| Compound | Space group | Functional | Plasmonic figure of merit −ε′/ε″ at 633 nm |
|---|---|---|---|
| orthorhombic Ga4N5Sr2 | Fmmm, #69 | ML-r2SCAN | 0.00 |
| hexagonal As3Cr3Sc | P63/mmc, #194 | ML-r2SCAN+rVV10 | 0.02 |
| BaAg3In | I4mm | ML-r2SCAN | 0.90 |
| tetragonal ScZn4 | I4/m, #87 | ML-r2SCAN | 0.31 |
| monoclinic LaLu2S4Y | P2/m, #10 | ML-r2SCAN | 2.84 |
| hexagonal CuGa3O3Sn2 | P-62m, #189 | ML-r2SCAN | 0.27 |
| tetragonal CdNi2Pr2 | P4/mbm, #127 | ML-r2SCAN | 0.25 |
| tetragonal Ba2Cu4GaPd3 | P-4m2, #115 | ML-r2SCAN | 0.33 |
| orthorhombic Al4Ca2RhZn | Amm2, #38 | ML-r2SCAN | 0.26 |
| Sc5NbGe4 | C2/m | ML-r2SCAN | 0.00 |
| tetragonal Cu4IrY5 | P4/mmm, #123 | ML-r2SCAN | 0.38 |
| monoclinic Fe7GaIr6Ni6Y | Pm, #6 | ML-r2SCAN | 0.06 |